Estimated by a model fitted to DFT

hexagonal HfB2(11-20) with a cubic NiMnSb(111) overlayer was studied in ML-r²SCAN+rVV10, where its ideal work of separation equals 3.48 J/m2.
Within ML-r²SCAN+rVV10, P4/mcc NbTe4(111) on Fd-3m LaRu2(111) is found to have an ideal work of separation of 2.36 J/m2.
D03 LaMg3(111) with a trigonal ZrTe2(0001) overlayer was studied in ML-r²SCAN+rVV10, where its ideal work of separation equals 1.37 J/m2.
orthorhombic SrN6(001) with a tetragonal Sn(100) overlayer was studied in ML-r²SCAN+rVV10 (remark: this method failed a lab check: work of separation), where its ideal work of separation equals 0.28 J/m2.
trigonal CuScS2(11-20) with a rock-salt TbTe(100) overlayer was studied in ML-r²SCAN+rVV10 (remark: this method failed a lab check: work of separation), where its ideal work of separation equals 1.1 J/m2.
rhombohedral Sb(01-15) with an orthorhombic RuB2(100) overlayer was studied in ML-r²SCAN+rVV10, where its ideal work of separation equals 1.55 J/m2.
Within ML-r²SCAN+rVV10, rhombohedral Al4C3(0001) with a rhombohedral BaNiF6(11-20) overlayer is found to have an ideal work of separation of 1.83 J/m2.
Within ML-r²SCAN+rVV10, tetragonal TiAl(001) with a rhombohedral Pd20Te7(11-20) overlayer is found to have an ideal work of separation of 4.26 J/m2.
rutile IrO2(100) with an antifluorite Ir2P(110) overlayer was studied in ML-r²SCAN+rVV10, where its ideal work of separation equals 2.52 J/m2.
Within ML-r²SCAN+rVV10, P-3m1 ZrS2(0001) on Pnma BaBr2(001) is found to have an ideal work of separation of 0.26 J/m2.
Within ML-r²SCAN+rVV10, rhombohedral SrCN2(01-12) with a mullite-type Bi2Al4O9(010) overlayer is found to have an ideal work of separation of 0.45 J/m2.
rhombohedral GeTe(11-20) with an orthorhombic BaCeO3(010) overlayer was studied in ML-r²SCAN+rVV10, where its ideal work of separation equals 0.76 J/m2.